These notes report only estimates from a machine-learned model of what the named methods would give, not calculations or measurements. Some random noise has been added.

In the ML-estimated HSE06 hybrid DFT description of a vacancy with three B and one Bi on neighbouring lattice sites in diamond-cubic Ge, the total binding energy (fully separated minus clustered, neutral charge states throughout) is 2.04 eV.
The ML-estimated r2SCAN meta-GGA functional places the segregation energy for the Hf<sub>5</sub>Si<sub>3</sub>/Ge(111) interface with the tungsten interstitial (remark: an idealized interface) at -4.4 eV.
When one silver atom in an interstitial position located at the SiGe(110)/ScSi boundary (remark: an idealized interface) is treated with ML-estimated r2SCAN meta-GGA, the energy of segregation (dopant at the optimal interface site minus dopant in the semiconductor) is -2.87 eV.
In ML-estimated r2SCAN meta-GGA, the segregation energy associated with a single germanium atom replacing Si placed at the Y (hcp)-on-Si(111) interface (remark: an idealized interface) is -0.3 eV.
As for a film of Ir(001) on YVO<sub>4</sub>(100) (zircon structure) with a sheet density of 1.0e15 boron atoms per cm² at the interface (remark: this method failed a lab check: a work of adhesion's change between two substrates), the relaxed work of separation (impurity left on the energetically preferred surface) with ML-estimated r2SCAN+rVV10 comes out at 1.1 J/m2.
In the case of W on C's site next to interstitial H in C (Fd-3m), the binding energy (positive if they attract) (between neutral defects) from ML-estimated HSE06 hybrid DFT is about 3.4 eV.
For a system consisting of Be on Si's site next to Sc on Si's site in zinc-blende SiGe (F-43m, an ordered alloy), the ML-estimated HSE06 hybrid DFT binding energy (positive if they attract) (between neutral defects) is 0.4 eV.
Within ML-estimated HSE06 hybrid DFT, the pair binding energy (neutral pair from neutral constituents, positive = bound) for the complex formed by a substitutional sodium impurity and a substitutional palladium impurity in diamond cubic elemental silicon comes to about 2.0 eV.
In the ML-estimated HSE06 hybrid DFT description of Pd on W's site next to interstitial Sc in 2H-WSe2 (P63/mmc), the complex binding energy (neutral defects, positive means attraction) is 1.8 eV.
Using ML-estimated HSE06 hybrid DFT, we find that the binding energy (positive if they attract) (between neutral defects) for Cl in an interstitial position adjacent to vanadium at the In position in CuAu-I ordered GaInAs2 (#115, alloy with ordered site occupancy) is 0.8 eV.
Note that the ML-estimated r2SCAN meta-GGA relaxed interfacial work of separation for In(101) in contact with VSi-ended V<sub>3</sub>Si(001) (A15 structure) across an interface containing 8.3e14 atoms/cm² of fluorine (remark: not checked against measurements) is about 0.6 J/m2.
With ML-estimated r2SCAN+rVV10, the relaxed interfacial work of separation for a film of Al(001) on Ga<sub>2</sub>O<sub>3</sub>(010) (β-gallia structure) with hydrogen at a coverage of 0.33 ML at the interface (remark: this method failed a lab check: a work of adhesion's change between two substrates) is 2.0 J/m2.
Q: What is the ML-estimated HSE06 hybrid DFT E_bind (neutral pair from neutral constituents, energy cost of separating the pair) for interstitial Au next to interstitial Ru in diamond cubic Si (Fd-3m)? A: 0.6 eV.
What does ML-estimated HSE06 hybrid DFT give for the association energy (> 0 is attractive) for neutral pair from neutral constituents of interstitial Al next to interstitial F in wurtzite ZnO (P63mc)? 3.73 eV.
Based on ML-estimated HSE06 hybrid DFT, the binding energy Eb (neutral defects, > 0 is attractive) for a hafnium dopant on a boron site adjacent to a chlorine dopant on a nitrogen site in h-BN (P63/mmc, No. 194) is estimated at 4.1 eV.
